Estimates for ideal, clean interfaces

Calculations on an Ag(111)/LiTl(110) junction with ML-r²SCAN+rVV10 yield a work of separation per unit area of 1.5 J/m2.

With ML-r²SCAN+rVV10, we obtain for a ZrSi(001)/AlGaN2(010) [wurtzite (10-10)] junction (remark: this method failed a lab check: work of separation) a work of separation per unit area of 2.8 J/m2.

With ML-r²SCAN+rVV10, we obtain for an YbIn(111)/BaPd(010) junction a work of separation per unit area of 1.5 J/m2.

With ML-r²SCAN+rVV10, we obtain for an IrO2(110)/FeAl3Si2(001) junction a work of separation per unit area of 4.1 J/m2.

With ML-r²SCAN+rVV10, we obtain for a NbGa3(001)/Sr3SnO(100) junction a work of separation per unit area of 1.6 J/m2.

Calculations on a Li(110)/LiPb(01-12) junction with ML-r²SCAN+rVV10 yield a work of separation per unit area of 1.3 J/m2.

With ML-r²SCAN+rVV10, we obtain for Pmmn TaNi3(001) on P63mc CdSe(10-10) (remark: this method failed a lab check: work of separation) a work of separation per unit area of 1.8 J/m2.

With ML-r²SCAN+rVV10, we obtain for a Ba2PbO4(110)/cubic GeTe(111) junction a work of separation per unit area of 0.8 J/m2.

With ML-r²SCAN+rVV10, we obtain for Pm-3m NbO(100) on I4/mcm Ta2B(001) a work of separation per unit area of 4.7 J/m2.

Calculations on a Na3AgO2(001)/Cu2ZnSnS4(100) junction with ML-r²SCAN+rVV10 yield a work of separation per unit area of 0.7 J/m2.

Calculations on a TaSi2(10-10)/KLaTe2(10-14) junction with ML-r²SCAN+rVV10 (remark: this method failed a lab check: work of separation) yield a work of separation per unit area of 1.2 J/m2.

With ML-r²SCAN+rVV10, we obtain for a Ti2O(0001)/TiN(100) junction a work of separation per unit area of 3.1 J/m2.

With ML-r²SCAN+rVV10, we obtain for a Ta(110)/CsH(100) junction (remark: this method failed a lab check: work of separation) a work of separation per unit area of 0.8 J/m2.

With ML-r²SCAN+rVV10, we obtain for a Hf3AlN(010)/Ta2Se(001) junction a work of separation per unit area of 2.1 J/m2.

With ML-r²SCAN+rVV10, we obtain for a hexagonal YSi2(10-11)/RuB2(110) junction a work of separation per unit area of 2.4 J/m2.

Calculations on C2/c Ta6S(100) on P42/mnm MoO2(100) with ML-r²SCAN+rVV10 yield a work of separation per unit area of 2.5 J/m2.

Calculations on a β-Co(110)/ZnIn2Te4(001) junction with ML-r²SCAN+rVV10 (remark: this method failed a lab check: work of separation) yield a work of separation per unit area of 2.2 J/m2.

With ML-r²SCAN+rVV10, we obtain for a NiTe2(0001)/CuS2(110) junction a work of separation per unit area of 0.4 J/m2.

Calculations on a Zn(0001)/Pb-terminated PbTiO3(100) stack with ML-r²SCAN+rVV10 (remark: this method failed a lab check: a work of adhesion's change between two substrates) yield an interface separation energy of 0.5 J/m2.

Calculations on a CaAgP(10-10)/RuGa2(001) junction with ML-r²SCAN+rVV10 yield a work of separation per unit area of 2.3 J/m2.

Calculations on a Nb2C(201)/Ba2ZrO4(001) junction with ML-r²SCAN+rVV10 (remark: this method failed a lab check: work of separation) yield a work of separation per unit area of 1.2 J/m2.

With ML-r²SCAN+rVV10, we obtain for Fe(110) on Y2Si2O7(110) (thortveitite structure) (remark: this method failed a lab check: a work of adhesion's change between two substrates) an interface separation energy of 1.3 J/m2.

Calculations on a MgV2O6(001)/SnTe(100) junction with ML-r²SCAN+rVV10 yield a work of separation per unit area of 0.4 J/m2.

With ML-r²SCAN+rVV10, we obtain for a Cu2CdGeTe4(001)/BeO2H2(011) junction a work of separation per unit area of 0.2 J/m2.